Estimates for ideal, clean interfaces

## Cu3Sn(100) (Pmmn) grown on Tm(0001) (P63/mmc)
ML-r2SCAN+rVV10 results
work of separation (WoS): 3 J/m^2

## P6/mmm YGa2(10-11) on I4/mcm TlInSe2(110)
ML-r2SCAN+rVV10 results
remark: this method failed a lab check: work of separation
work of separation (WoS): 1.2 J/m^2

## Ag(001)/NbB(010) (CrB type) interface
ML-r2SCAN+rVV10 results
remark: this method has passed no lab check, and failed one on pairs that react
interfacial cleavage energy: 2.8 J/m^2

## Fm-3m Na2Te(110) on Pmc21 AlGaN2(100) [wurtzite (11-20)]
ML-r2SCAN+rVV10 results
work of separation (WoS): 0.5 J/m^2

## YB2(10-11) (P6/mmm) grown on Ar(100) (Fm-3m)
ML-r2SCAN+rVV10 results
remark: this method failed a lab check: work of separation
work of separation (WoS): 0.2 J/m^2

## Mg3Sb2(10-11) (P-3m1) grown on Ag2BaSnSe4(010) (I222)
ML-r2SCAN+rVV10 results
work of separation (WoS): 0.4 J/m^2

## Co2MnAl(111) (Fm-3m) grown on Cr(100) (Im-3m)
ML-r2SCAN+rVV10 results
work of separation (WoS): 4.4 J/m^2

## RuAl(110)/TaN-ended Ta2N(10−11) (ε-Fe2N type) interface
ML-r2SCAN+rVV10 results
remark: this method has passed no lab check, and failed one on pairs that react
interfacial cleavage energy: 3.4 J/m^2

## ScAl3(100) (Pm-3m) grown on FeRh(110) (Pm-3m)
ML-r2SCAN+rVV10 results
work of separation (WoS): 3.6 J/m^2

## Li(110) (Im-3m) grown on Rb2TeCl6(100) (Fm-3m)
ML-r2SCAN+rVV10 results
remark: this method failed a lab check: work of separation
work of separation (WoS): 1.2 J/m^2

## Pd(100) (Fm-3m) grown on W(100) (Im-3m)
ML-r2SCAN+rVV10 results
work of separation (WoS): 5.2 J/m^2

## C(100) (Fd-3m) grown on K2Se3(010) (Cmc21)
ML-r2SCAN+rVV10 results
work of separation (WoS): 2.6 J/m^2

## Os(10-11) (P63/mmc) grown on Cs2HgO2(110) (I4/mmm)
ML-r2SCAN+rVV10 results
remark: this method failed a lab check: work of separation
work of separation (WoS): 1.6 J/m^2

## YbIn(111) (Pm-3m) grown on Co2MnSi(111) (Fm-3m)
ML-r2SCAN+rVV10 results
work of separation (WoS): 3.1 J/m^2

## I4/mmm Th2N2Te(103) on C2/m BaBiO3(111)
ML-r2SCAN+rVV10 results
work of separation (WoS): 1.6 J/m^2

## MoC(10-11) (P-6m2) grown on HgF2(110) (Fm-3m)
ML-r2SCAN+rVV10 results
remark: this method failed a lab check: work of separation
work of separation (WoS): 2.9 J/m^2